Surrogate-model predictions

- sinoite (disilicon dinitride oxide), vacancy–beryllium defect pair (Va(N)–Be(i)): estimated HSE06 hybrid DFT binding energy Eb (positive means attraction) for (Va(N)–Be(i))[0] from Va(N)[0] + Be(i)[0] 3.5 eV
- wurtzite zinc oxide [#186], boron interstitial migration, charge state +1: ML-predicted r2SCAN meta-GGA migration barrier 1.09 eV
- bixbyite scandium oxide, indium–manganese defect pair (In(Sc)–Mn(Sc)): ML-predicted HSE06 hybrid DFT (remark: shallow levels aren't counted) charge-state transition level (-/0) under the CBM 2.77 eV
- monoclinic ZrO2 [P21/c], Ba on Zr's site next to Sr on Zr's site: ML-predicted HSE06 hybrid DFT (remark: shallow levels aren't counted) charge-state transition level (4-/2-) referenced to the VBM 2.21 eV
- rutile germanium dioxide [#136], arsenic–titanium defect pair (As(O)–Ti(Ge)): ML-predicted HSE06 hybrid DFT (remark: shallow levels aren't counted) charge-state transition level (0/+) referenced to the VBM 1.75 eV
- w-aluminum nitride, iron–manganese defect pair (Fe(Al)–Mn(Al)): estimated HSE06 hybrid DFT (remark: shallow levels aren't counted) charge-state transition level (2-/-) under the CBM 1.54 eV
- rutile SnO2 [P42/mnm], Ga on Sn's site next to interstitial Be: surrogate HSE06 hybrid DFT binding energy Eb (positive means attraction) for neutral pair from neutral constituents 3.57 eV
- β-Si3N4 [P63/m], B on Si's site next to Fe on Si's site: surrogate HSE06 hybrid DFT binding energy Eb (positive means attraction) for neutral pair from neutral constituents 0.59 eV
- diamond-cubic germanium [#227], tellurium–titanium defect pair (Te(Ge)–Ti(Ge)): ML-predicted HSE06 hybrid DFT binding energy Eb (positive means attraction) for EF at the CBM 0.27 eV
- 4H-silicon carbide, sulfur–zinc defect pair (S(Si)–Zn(C)): surrogate HSE06 hybrid DFT binding energy Eb (positive means attraction) for (S(Si)–Zn(C))[0] from S(Si)[2+] + Zn(C)[2-] 3.47 eV
- anatase titanium dioxide [#141], magnesium–silicon defect pair (Mg(Ti)–Si(Ti)): ML-HSE06 hybrid DFT binding energy Eb (positive means attraction) for Fermi level at the host's own trapped hole's level 0.45 eV
- ordered Hf0.5Zr0.5O2 [#7], zirconium–copper defect pair (Zr(O)–Cu(i)), an ordered alloy: ML-HSE06 hybrid DFT (remark: shallow levels aren't counted) charge-state transition level (3+/5+) referenced to the VBM 2.98 eV
- CuAu-type In0.5Ga0.5As, phosphorus–phosphorus defect pair (P(Ga)–P(In)), an ordered alloy: ML-predicted HSE06 hybrid DFT binding energy Eb (positive means attraction) for (P(Ga)–P(In))[0] from P(Ga)[0] + P(In)[0] 0.51 eV
- baddeleyite-type hafnium oxide, calcium–nickel defect pair (Ca(Hf)–Ni(i)): ML-estimated HSE06 hybrid DFT binding energy Eb (positive means attraction) for neutral pair from neutral constituents 4.64 eV
- cubic indium oxide, cadmium–silicon defect pair (Cd(In)–Si(In)): ML-estimated HSE06 hybrid DFT binding energy Eb (positive means attraction) for EF at the CBM 0.61 eV
- diamond cubic Si [Fd-3m], Ge on Si's site next to O on Si's site: surrogate HSE06 hybrid DFT (remark: shallow levels aren't counted) charge-state transition level (0/+) referenced to the VBM 0.49 eV
- zinc blende cadmium telluride [#216], fluorine–antimony defect pair (F(Te)–Sb(Cd)): surrogate HSE06 hybrid DFT binding energy Eb (positive means attraction) for (F(Te)–Sb(Cd))[0] from F(Te)[-] + Sb(Cd)[+] 0.97 eV
- alpha-alumina, phosphorus–oxygen defect pair (P(Al)–O(i)): ML-HSE06 hybrid DFT (remark: shallow levels aren't counted) charge-state transition level (2-/0) referenced to the VBM 5.56 eV
- 2H-WS2 [P63/mmc], Cl on S's site next to Ga on W's site: ML-HSE06 hybrid DFT binding energy Eb (positive means attraction) for EF at midgap 1.75 eV
- zinc blende gallium arsenide [#216], rhenium–vacancy defect pair (Re(Ga)–Va(As)): ML-estimated HSE06 hybrid DFT (remark: shallow levels aren't counted) charge-state transition level (2-/-) under the CBM 0.07 eV
- cubic Y2O3 [Ia-3], Ba on Y's site next to I on O's site: surrogate HSE06 hybrid DFT binding energy Eb (positive means attraction) for (Ba(Y)–I(O))[2-] from Ba(Y)[-] + I(O)[-] 0.25 eV
- zinc-blende ZnSe [F-43m], Si on Se's site next to a vacancy of Zn: ML-predicted HSE06 hybrid DFT binding energy Eb (positive means attraction) for (Si(Se)–Va(Zn))[2+] from Si(Se)[2+] + Va(Zn)[0] 2.9 eV
- cubic diamond (carbon), silicon–manganese defect pair (Si(C)–Mn(i)): ML-predicted HSE06 hybrid DFT binding energy Eb (positive means attraction) for (Si(C)–Mn(i))[2+] from Si(C)[0] + Mn(i)[2+] 0.4 eV
- α-quartz silica, beryllium–calcium defect pair (Be(Si)–Ca(Si)): surrogate HSE06 hybrid DFT binding energy Eb (positive means attraction) for (Be(Si)–Ca(Si))[2-] from Be(Si)[-] + Ca(Si)[-] 1.33 eV